# Estimates from a network trained on simulations for real and hypothetical materials

hexagonal AuAgCuMg3Y3 [P-6, hexagonal] | ML-r²SCAN | elastic shear modulus: 24.2 GPa
glassy (Al2O3)0.328(Ta2O5)0.25(Y2O3)0.147(TiO2)0.276 | ML-r²SCAN+rVV10 (remark: a learned potential made the glass) | ΔE_form: -3.30 eV atom⁻¹
monoclinic Pt8GdFe2 [C2/m, monoclinic] | ML-HSE06 | estimated energy gap: 0.00 eV
trigonal SiO2 (silica) [P3_221, trigonal], (10-11) facet | ML-r²SCAN | IP: 8.17 eV
Ni(111)/VSi-terminated V3Si(001) (A15 structure) | ML-r²SCAN+rVV10 (remark: this method failed a lab check) | ideal work of separation (W_sep): 4.65 J m-2
orthorhombic Al9Zr3HfP3C7 [Cmcm, orthorhombic] | ML-r²SCAN | resistivity ρ at 300 K: 35.4 μΩ-cm
crystalline W3Rh on amorphous ZrO2 | ML-r²SCAN (remark: a learned potential made the glass) | unrelaxed W_sep: 3.09 J m-2
Im-3m Na(100)/P-3m1 Pr2O2Se(0001) interface, lattice match 2 | ML-r²SCAN+rVV10 with HSE06 band edges (remark: this method failed a lab check; 4f levels left out) | φ_Bn: 0.29 eV
LaZnInSe3 [P21/m], (30-1) surface, from the bulk band edges | ML-HSE06 | IP: 4.94 eV
cubic InHfCo2 [Fm-3m, cubic], (110) facet | ML-PBEsol | work function φ: 4.43 eV
glassy Ge13Sb24Te63 (at.%) | ML-r²SCAN+rVV10 (remark: a learned potential made the glass) | mass density ρ_m: 5.72 g cm⁻³
Pm-3m HoTl(110)/P2_1/c Ba3As14(010) interface | ML-r²SCAN+rVV10 with HSE06 band edges (remark: this method failed a lab check; 4f levels left out) | φ_Bn: 0.82 eV
indium in copper at 850 K | ML-r²SCAN | Gibbs energy of GB segregation: -0.54 eV
rhombohedral HfMnMg2O6 [R3, rhombohedral] | ML-r²SCAN+U | bulk elastic modulus: 186 GPa
Sr3InAs3 [Pnma], (101) surface, from the bulk band edges | ML-r²SCAN | IP: 2.80 eV
tetragonal AlRh2Mg [P4/mmm, tetragonal], (103) facet | ML-r²SCAN | work function φ: 4.28 eV